Estimated by a model fitted to DFT

ML-r²SCAN+rVV10 gives an Au (100) (Fm-3m)/RbTmO2 (0001) (R-3m) junction (remark: this method failed a lab check: work of separation) a work of separation per unit area of 0.54 J m⁻².

ML-r²SCAN+rVV10 gives a RbI (100) (Fm-3m)/BiVO4 (010) (C2/c) junction a work of separation per unit area of 0.53 J m⁻².

ML-r²SCAN+rVV10 gives a NdB6 (111) (Pm-3m)/Ca (111) (Fm-3m) junction a work of separation per unit area of 1.5 J m⁻².

ML-r²SCAN+rVV10 gives a Ca (111) (Fm-3m)/Ta5B6 (010) (Cmmm) junction a work of separation per unit area of 3.04 J m⁻².

ML-r²SCAN+rVV10 gives a ZrNi3 (10-10) (P63/mmc)/MgMoN2 (10-10) (P63/mmc) junction (remark: this method failed a lab check: work of separation) a work of separation per unit area of 2.33 J m⁻².

ML-r²SCAN+rVV10 predicts that a ZrSiS (001) (P4/nmm)/K2PtCl4 (201) (P4/mmm) junction (remark: this method failed a lab check: work of separation) has a work of separation per unit area of 0.28 J m⁻².

ML-r²SCAN+rVV10 gives Fm-3m Co(110) on P63/mmc Hf(0001) a work of separation per unit area of 4.69 J m⁻².

ML-r²SCAN+rVV10 gives a CaSnO3 (100) (Pnma)/NaMgF3 (001) (Pnma) junction a work of separation per unit area of 2.13 J m⁻².